Estimates, from a fitted model

For each compound: ML-estimated thermal conductivity [W/(m K)]; ML-estimated atomic volume [Å³]; ML-estimated bulk modulus K [GPa]; ML-estimated formation enthalpy per atom [eV/atom]; ML-estimated Debye temperature [K]
Al0.75In0.25N is 20.1, 11.52, 181, -1.22, 693
Gd4DyC2Br3 is 2.45, 23.4, 56, -1.34, 226
Cu3Ir3Se3O5 is 4.54, 13.88, 134, -0.60, 251
Li4CdBiP15 is 2.45, 20.5, 43.5, -0.30, 344
B0.95Ga0.05P (#216) is 157, 12.15, 164, -0.53, 905
Ca1.008Mn0.003Zn0.984Fe0.0043Co0.0008C2O6 is 3.64, 10.61, 101, -2.09, 514
CuCr1.82Sn0.18S4 is 2.00, 17.29, 95, -0.78, 332
YAgSe2 is 1.00, 24.8, 54, -1.39, 215
Ge3Sr5O11 is 2.71, 15.65, 83, -2.80, 398
Zr6FeAs2 is 10.9, 19.40, 124, -0.78, 346
Ca6Eu3In4P10 is 1.89, 24.6, 55, -1.10, 282
ErAgPb is 2.07, 24.1, 70, -0.42, 222
Sr0.05Ca2.83Fe0.09Mn0.03Al2Si3O12 is 6.6, 10.43, 168, -3.40, 807
Tl2NiF4 is 1.07, 16.44, 46.1, -2.00, 215
Ca2.958Mn0.003Fe0.099Al1.94Si2.85Ge0.15O12 is 6.6, 10.42, 168, -3.38, 809
Ag2SiTeSe2 (#44) is 0.258, 25.7, 45.5, -0.28, 167
KLiV2O6 is 2.00, 14.36, 29.0, -2.43, 331
Gd3GaTe6 (#36) is 0.82, 31.5, 44.4, -1.32, 187
SrCaIrS3F (#129) is 1.66, 20.0, 69, -1.96, 272
Ba2MnZn2Fe4Si5 is 2.22, 17.49, 88, -0.36, 358
Cd3As1.69P0.31 is 1.53, 24.8, 58, -0.15, 193
P7SnCu3 is 3.26, 17.91, 79, -0.16, 387
Cd0.82Sr0.18F2 is 1.55, 13.47, 91, -2.75, 318
Mg3Te6Ge2 is 1.36, 29.4, 31.3, -0.61, 184